# Learned estimates of DFT results for real and hypothetical materials (not first-principles results)

ML-r2SCAN+rVV10 run on glassy Y₁₁.₅La₁₀Al₈.₈Zr₈.₁O₆₁.₆ (remark: a learned potential made the glass) finished: formation energy = -3.7 eV/atom
ML-DFT-r2SCAN run on FeNi12In3 [P4/mmm] finished: plasma frequency = 3.9 eV
ML-DFT-r2SCAN run on zinc blende AgBr finished: formation energy = -0.4 eV per atom
ML-DFT-r2SCAN run on HgCu2SiSeS3 [Cm], evaluated at temperature T = 300 K finished: isotopically pure lattice thermal conductivity = 1.3 W/(m K)
ML-r2SCAN on a learned potential's paths run on Pb2W [I4/mmm], Vac_Pb migration, path: the easiest finished: migration barrier = 0.5 eV
ML-DFT-r2SCAN run on Ba4Au3S [Pm], (102) surface finished: work function = 2.3 eV
ML-DFT-r2SCAN run on crystalline Hf3Os electrode on ZrO2 (remark: a learned potential made the glass; this method failed a lab check) finished: effective work function = 3.6 eV
ML-DFT-r2SCAN run on GaOsSb6 [C2/m] finished: bulk modulus = 74 GPa
ML-DFT-r2SCAN run on Ba3Al on amorphous SiO2 (remark: a learned potential made the glass; this method failed a lab check) finished: effective work function = 2.8 eV
ML-DFT-r2SCAN run on amorphous SiO2/HfO2 with a mixed-oxide dipole layer (50% Ac, 50% Be) (remark: a learned potential made the glass; this method failed a lab check; the HfO2 is largely crystalline) finished: threshold shift = -0.35 V
ML-DFT-r2SCAN run on OsRuP2 [P4/mmm] finished: formation energy = -0.4 eV per atom
ML-HSE06, on the structure from r2SCAN+U run on Mn2VO3(PO4) [Cm] finished: electronic permittivity = 3.8
ML-DFT-r2SCAN run on ZnCO3 [Pnma] finished: mean linear thermal expansion at 300 K = 13 ppm/K
ML-DFT-r2SCAN run on Sn3Be3As4P2O24 [P2_1] finished: electron effective mass = 0.5 electron masses
ML-r2SCAN+rVV10 run on Rh2SbTe3 [P-3m1] finished: formation energy = -0.4 eV per atom
ML-r2SCAN+rVV10 with HSE06 band edges run on TbTe (100) [Fm-3m]/Sr2ZnN2 (001) [I4/mmm] Schottky contact (remark: this method failed a lab check; 4f levels left out) finished: electron barrier = 0.3 eV
ML-r2SCAN on a learned potential's paths run on SnNi3 [P63/mmc], Ni migration by the interstitial mechanism, path: the easiest finished: migration barrier = 0.5 eV
ML-r2SCAN+rVV10 run on a-Ge-Te-S-Sb (32 at.% Te, 20 at.% S and 8 at.% Sb, balance Ge) (remark: a learned potential made the glass) finished: formation energy = 0.0 eV/atom
ML-DD-RSH-CAM run on Rb3LiPb4 [Cmcm], Li vacancy (remark: further charges may be stable) finished: transition level above valence band (0/-1) = 0.0 eV
ML-r2SCAN+rVV10 run on Sn30Re2Eu2NaTe35 [P4mm] finished: shear modulus = 23 GPa
ML-DFT-r2SCAN run on SnYLa2N [P4/mmm] finished: phonon-limited resistivity at 300 K = 45 μΩ cm
ML-r2SCAN+rVV10 run on Cu(OH)Cl [P21/c] finished: estimated band gap = 1.1 eV
ML-DFT-r2SCAN run on TaTiAmO6(11-20) surface [P-31m] finished: surface energy = 1.0 J/m²
ML-DFT-PBEsol run on RuLaAs2 [P6_222] finished: phonon-limited resistivity at 300 K = 102 μΩ cm
ML-r2SCAN+rVV10 with HSE06 band edges run on LaYO3 (100) [Pnma] on a TcP3 (100) [Pnma] substrate finished: valence offset (film less substrate) = -2.8 eV
ML-r2SCAN+rVV10 run on Au (001)/fluorite-type CaF2 (110) (remark: this method failed a lab check) finished: work of separation = 0.5 J/m²
ML-r2SCAN+rVV10 with HSE06 band edges run on orthorhombic inverse perovskite Sr3SiO, strontium-site lithium, defect formation energy minimized over growth conditions (remark: further charges may be stable) finished: formation energy with Fermi level in mid gap = 0.7 eV
ML-DFT-r2SCAN run on AuPd6Te [Fm-3m] finished: estimated band gap = 0.0 eV
ML-r2SCAN on a learned potential's paths run on Lu4CuO7 [C2/c], copper diffusing interstitially, ion charge: 2, path: the easiest finished: migration barrier = 0.7 eV
ML-DFT-r2SCAN run on CaMgNi2Ge2 [Cc] finished: estimated band gap = 0.0 eV
ML-DFT-r2SCAN run on V3Bi electrode on Al2O3 (remark: a learned potential made the glass; this method failed a lab check) finished: effective work function = 4.2 eV
an ML model of a dielectric-dependent hybrid + SOC run on PbTiO3/YSc0.5In0.5O3 on LSAT(001) (remark: this method failed a lab check) finished: electron barrier from the first layer into the second = 3.1 eV